ML-DFT (r2SCAN) gives CsAgPuS3 [Cmcm] a m_h* of 1.87 m_0.
ML-DFT (r2SCAN) predicts that cubic ScCo3 [Pm-3m, #221] has an α_V/3 at room temperature of 14.7 ×10⁻⁶ K⁻¹.
ML-r2SCAN+rVV10 gives triclinic C9H18MnN3OS2 [P-1, #2] an effective mass of electrons of 13.9 m_0.
ML-DFT (r2SCAN) predicts that cubic ZnAgSb(110) [F-43m, #216] has a work function of 4.54 eV.
ML-DFT (r2SCAN) predicts that orthorhombic Ni2RhGe6 [Immm, #71] has an incompressibility of 129 GPa.
ML-DFT (r2SCAN) gives the (11-20) surface of Mn6FeAs2 [P-62m] a surface energy of 1.21 J/m^2.
ML-DFT (r2SCAN) gives orthorhombic Ni4SiB(210) [Pnma, #62] a surface energy of 2.11 J/m^2.
ML-DFT (r2SCAN) gives Pb3W/a-HfO2, with 2 interfacial O atoms per nm² (remark: a learned potential made the glass) an unrelaxed W_ad of 1.25 J/m^2.